Surrogate-model predictions

We ran ML-estimated r2SCAN+rVV10 on a film of V2AlC(0001) on HoRh(110) and found that its work of separation is 3.75 J/m^2. We ran ML-estimated r2SCAN+rVV10 on a film of PaIr3(100) on ScAl3(100) and found that its work of separation is 6.41 J/m^2. We ran ML-estimated r2SCAN+rVV10 on a film of Cu(111) on PrAlO3(01-12) (remark: this method failed a lab check: work of separation) and found that its work of separation is 1.07 J/m^2. We ran ML-estimated r2SCAN+rVV10 on a film of Sc5Ge3(0001) on Rb2O(111) (remark: this method failed a lab check: work of separation) and found that its work of separation is 1.74 J/m^2. We ran ML-estimated r2SCAN+rVV10 on a film of Pb(111) on Cu2GeTe3(101) and found that its work of separation is 0.81 J/m^2. We ran ML-estimated r2SCAN+rVV10 on a film of TaGe2(10-10) on Be(10-10) and found that its work of separation is 2.79 J/m^2. When a film of HfH2(112) on NaF(100) is calculated with ML-estimated r2SCAN+rVV10 (remark: this method failed a lab check: work of separation), the work of separation is 1.13 J/m^2. We ran ML-estimated r2SCAN+rVV10 on Re(0001) on Ca-ended CaSnO3(010) (orthorhombic perovskite structure) (remark: this method failed a lab check: a work of adhesion's change between two substrates) and found that its work of separation is 1.3 J/m^2. We ran ML-estimated r2SCAN+rVV10 on Pnma Pd3B(110) on Im-3m V(110) and found that its work of separation is 4.44 J/m^2. We ran ML-estimated r2SCAN+rVV10 on a film of YPt3(100) on BaMoO4(001) (remark: this method failed a lab check: work of separation) and found that its work of separation is 1.23 J/m^2. When a film of ScAlO3(110) on Ca2Si(100) is calculated with ML-estimated r2SCAN+rVV10, the work of separation is 1.63 J/m^2. We ran ML-estimated r2SCAN+rVV10 on a film of PtGe2(010) on Ga2Te5(121) (remark: this method failed a lab check: work of separation) and found that its work of separation is 1.19 J/m^2. When a film of Pd7Se4(010) on Li2S(111) is calculated with ML-estimated r2SCAN+rVV10 (remark: this method failed a lab check: work of separation), the work of separation is 0.89 J/m^2. We ran ML-estimated r2SCAN+rVV10 on a film of TiAl(101) on rhombohedral Al2O3(11-23) (remark: this method failed a lab check: work of separation) and found that its work of separation is 2.08 J/m^2. We ran ML-estimated r2SCAN+rVV10 on a film of Ag3Sn(001) on Cr3C2(101) and found that its work of separation is 2.55 J/m^2. When a film of Ba2CaWO6(110) on Sr2Nb2O7(010) is calculated with ML-estimated r2SCAN+rVV10, the work of separation is 0.93 J/m^2. When a film of Zr2Si(101) on CuInS2(103) is calculated with ML-estimated r2SCAN+rVV10 (remark: this method failed a lab check: work of separation), the work of separation is 2.84 J/m^2. When Fd-3m LaRh2(111) on Pm-3m Pd3Sn(111) is calculated with ML-estimated r2SCAN+rVV10, the work of separation is 2.71 J/m^2. When a film of CoAl(110) on YAlO3(001) (orthorhombic perovskite structure) is calculated with ML-estimated r2SCAN+rVV10 (remark: this method failed a lab check: a work of adhesion's change between two substrates), the work of separation is 1.51 J/m^2. When a film of Fe(110) on WO2(111) (tugarinovite structure) is calculated with ML-estimated r2SCAN+rVV10 (remark: this method has passed no lab check, and failed one on pairs that react), the work of separation is 2.58 J/m^2. When a film of PtSn(10-11) on Ir3Si4(100) is calculated with ML-estimated r2SCAN+rVV10, the work of separation is 3.03 J/m^2. We ran ML-estimated r2SCAN+rVV10 on a film of HgPo(100) on ZnSe2(100) (remark: this method failed a lab check: work of separation) and found that its work of separation is 0.54 J/m^2. When Fm-3m Li2Se(110) on F-43m AlAs(110) is calculated with ML-estimated r2SCAN+rVV10, the work of separation is 1.31 J/m^2. We ran ML-estimated r2SCAN+rVV10 on a film of V2AlC(0001) on BeSe(100) (remark: this method failed a lab check: work of separation) and found that its work of separation is 2.1 J/m^2. We ran ML-estimated r2SCAN+rVV10 on P63/mmc MoSe2(0001) on Cmc21 Ge2ON2(110) and found that its work of separation is 0.39 J/m^2. We ran ML-estimated r2SCAN+rVV10 on Pna21 ZnGeN2(100) on P-3m1 CaCd2P2(10-11) and found that its work of separation is 1.15 J/m^2. We ran ML-estimated r2SCAN+rVV10 on Pnma TiSi(210) on P4/nmm TaMoN(001) and found that its work of separation is 1.58 J/m^2. We ran ML-estimated r2SCAN+rVV10 on a film of Ca(111) on MgWO4(010) (wolframite structure) (remark: this method failed a lab check: a work of adhesion's change between two substrates) and found that its work of separation is 1.21 J/m^2. When a film of hexagonal Co(10-10) on Sr3V2O8(0001) is calculated with ML-estimated r2SCAN+rVV10 (remark: this method failed a lab check: work of separation), the work of separation is 0.9 J/m^2. We ran ML-estimated r2SCAN+rVV10 on Fddd Sc2Te3(001) on R-3m KTbS2(10-14) and found that its work of separation is 0.54 J/m^2. We ran ML-estimated r2SCAN+rVV10 on a film of PtSn(10-10) on TlBr(110) (remark: this method failed a lab check: work of separation) and found that its work of separation is 0.79 J/m^2. We ran ML-estimated r2SCAN+rVV10 on Pm-3m CuAu3(100) on P-6m2 TaN(11-20) and found that its work of separation is 3.19 J/m^2.